Y9Mn6Co2Cu3Si2Rh (C2) / ML-r2SCAN meta-GGA / interband part of Im ε(ω) at a photon energy of 0.5 eV 59
Rb10 Sb9 Sm1 (Pc, monoclinic) / ML-r2SCAN meta-GGA / Young modulus 18 GPa
F7 In1 Pd2 (P2_1/c, monoclinic) / ML-r2SCAN meta-GGA / crystallographic density Dx 5.5 g/cm^3
Sc4Co3Ru (Im-3m) / ML-r2SCAN meta-GGA / visible light transmittance of a 10 nm film 26 %
orthorhombic BaNb2O6 (001) deposited on hexagonal BeO (10-10) / ML-r²SCAN+rVV10 / minimum interfacial distance 1.6 Å
tungsten oxytetrachloride (I4, tetragonal) / ML-r²SCAN+rVV10 and r²SCAN / maximum longitudinal piezoelectric voltage coefficient 230 mV m/N
Li2 Na1 Nb3 O9 (R3c, rhombohedral) / ML-HSE06, of the electrons alone, at long wavelengths / optical index n 2.1
Mg3Sc4P2Se6S8 (P-4n2) / ML-r2SCAN meta-GGA / TD 298 K